Estimated by a model fitted to DFT

ML-predicted HSE06 run on bixbyite In2O3 in Ia-3, Zn on In's site next to a vacancy of O finished: energy released by the reaction Zn_In(0) + v_O(+2) → Zn_In–v_O(+2) = 0.85 eV
surrogate HSE06 run on wurtzite GaN, complex of gallium replacing a nitrogen atom and a nitrogen interstitial finished: fixed-charge binding energy (q = +4) = 1.59 eV
surrogate HSE06 run on monoclinic HfO2, nearest-neighbor pair of a nickel interstitial and tin on the hafnium site finished: binding energy (attraction positive) for Sn_Hf(0) + Ni_i(+1) → Sn_Hf–Ni_i(+1) = 0.2 eV
ML-estimated HSE06 run on h-BN in P63/mmc, Na at an interstitial site and the Cr interstitial on neighbouring sites finished: binding energy (positive if they attract) (Cr_i(+1) + Na_i(+1) → Cr_i–Na_i(+2)) = -0.69 eV
ML-predicted HSE06 run on zinc-blende InP, single As atom replacing In adjacent to As occupying one In site finished: E_B (neutral) = 0.36 eV
ML-estimated HSE run on rocksalt magnesium oxide, Cl interstitial adjacent to a vanadium interstitial finished: binding energy (positive if they attract) (Fermi level at mid-gap) = 0.75 eV
ML-estimated HSE06 run on 4H-SiC, nearest-neighbor pair of a Ni atom at an interstitial site and B on the C site finished: binding energy, neutral complex from neutral partners = 1.75 eV
estimated HSE06 run on α-Al2O3, vacant Al site and W occupying one Al site on neighbouring sites finished: fixed-charge binding energy for W_Al(-1) + v_Al(-3) → W_Al–v_Al(-4) = -0.87 eV
ML-predicted HSE06 run on Hf0.5Zr0.5O2 in hafnia's polar orthorhombic form, with Hf and Zr in alternate (001) planes, Hf vacancy and one F atom in an interstitial position side by side finished: binding energy (positive if they attract) (between neutral defects) = 1.87 eV
ML-estimated HSE06 run on monoclinic ZrO2, Te substituting for O and substitutional Mg on the Zr site on neighbouring sites finished: fixed-charge binding energy for Mg_Zr(0) + Te_O(+2) → Mg_Zr–Te_O(+2) = 3.48 eV
ML-predicted HSE06 run on tetragonal SrTiO3, complex of a Fe_Ti substitution and gallium substituting for strontium finished: binding energy of the complex formed via Fe_Ti(-2) + Ga_Sr(+1) → Fe_Ti–Ga_Sr(-1) = 0.2 eV
ML-HSE06 run on diamond cubic Si in Fd-3m, Ga on Si's site next to P on Si's site finished: stabilization energy of the pair in Ga_Si(-1) + P_Si(+1) → Ga_Si–P_Si(0) = 0.78 eV
estimated HSE06 run on wurtzite AlN, Cl on N's site next to Zr on Al's site finished: association energy for Cl_N(+2) + Zr_Al(0) → Cl_N–Zr_Al(+2) = 0.5 eV
ML-HSE06 run on litharge-type SnO, vacancy on the Sn site beside Si on the Sn site finished: neutral binding energy = 0.5 eV
surrogate HSE06 run on zincite (ZnO), Cl on the O sublattice directly beside the Li interstitial finished: binding energy (positive if they attract) (between neutral defects) = -0.43 eV
ML-HSE06 hybrid DFT run on molybdenite (MoS2) in P63/mmc, hexagonal, nitrogen in an interstitial position adjacent to vanadium in an interstitial position finished: binding energy (positive if they attract) (N_i(0) + vanadium_i(+2) → N_i–vanadium_i(+2)) = 0.96 eV
estimated HSE06 run on bixbyite Sc2O3, nearest-neighbor pair of a La_Sc substitution and substitutional iron on the scandium sublattice finished: energy gain upon Fe_Sc(+1) + La_Sc(0) → Fe_Sc–La_Sc(+1) = 0.35 eV
estimated HSE06 run on monoclinic Ga2O3, F interstitial adjacent to a vacancy on the Ga sublattice finished: binding energy at E_F = the conduction band's bottom = -0.46 eV
estimated HSE06 run on crystalline InGaZnO4, with Ga and Zn ordered in rows, Ag on Zn's site next to Mg on Zn's site finished: binding energy (positive if they attract) (Ag_Zn(-1) + Mg_Zn(0) → Ag_Zn–Mg_Zn(-1)) = 0.05 eV
ML-estimated HSE06 run on sinoite (Si2N2O), single Ga atom replacing N immediately neighbouring O substituting for N finished: neutral binding energy = 2.14 eV
ML-predicted HSE06 run on rhombohedral LaAlO3, complex of tungsten at a lanthanum site and a K_i interstitial finished: pair binding energy at total charge -2 = 1.1 eV
estimated HSE06 run on Cu2O in Pn-3m, extra Be atom between lattice sites next to an interstitial Li atom finished: binding energy for E_F pinned at the valence band's top = -2.06 eV
surrogate HSE06 run on quartz (SiO2) in P3221, N-on-O substitution and Be occupying one Si site side by side finished: fixed-charge binding energy (q = +1) = 3.59 eV
ML-predicted HSE06 run on zinc-blende GaSb, Fe_Ga-Sn_Ga pair finished: binding energy (positive if they attract) (between neutral defects) = 1 eV
surrogate HSE06 run on zinc-blende CdTe, nearest-neighbour pair of one As atom in place of a host Cd atom and substitutional O on the Te site finished: binding energy (Fermi level at the conduction band's bottom) = 0.41 eV
ML-predicted HSE06 run on germanium, In at a Ge site paired with interstitial Cu finished: neutral-state association energy = 1.12 eV
ML-HSE06 run on zinc-blende GaAs in F-43m, 1NN complex of the Ge-on-Ga substitution with one Li atom in an interstitial position finished: stabilization energy of the pair in Ge_Ga(+1) + Li_i(+1) → Ge_Ga–Li_i(+2) = -0.36 eV
ML-predicted HSE06 run on β-Si3N4, Be_Si-C_N pair finished: binding energy associated with Be_Si(-2) + C_N(-1) → Be_Si–C_N(-3) = -1.99 eV
ML-predicted HSE06 run on rutile GeO2, complex of Ga in place of one O atom and Ta at a Ge site finished: energy gain upon Ga_O(+3) + Ta_Ge(+1) → Ga_O–Ta_Ge(+4) = -0.85 eV